A fitted model's guesses for real and hypothetical materials.

| formula | space group | system | functional | remark | result |
|---|---|---|---|---|---|
| tetragonal BaTiO$_3$(110)/rhombohedral Bi$_2$Te$_3$(0001) heterostructure | - | - | ML-r2SCAN+rVV10 with HSE06 band edges | - | valence band lineup (BaTiO$_3$ measured from Bi$_2$Te$_3$) -1.66 eV |
| PdCu2Zn3 | P4/mmm | neutral Cu vacancy, Cu-rich | ML-r²SCAN | - | formation enthalpy 0.60 eV |
| amorphous Ti0.9In0.1O1.95 on GaN | - | - | ML-r2SCAN with hybrid band edges | a learned potential made the glass; this method failed a lab check | conduction band lineup (Ti$_{0.9}$In$_{0.1}$O$_{1.95}$ measured from GaN) 0.54 eV |
| tetragonal TaAs(101)/β-Li$_3$Sb(111) | - | - | ML-r2SCAN+rVV10 with HSE06 band edges | this method failed a lab check | Schottky barrier Φ$_n$ 0.63 eV |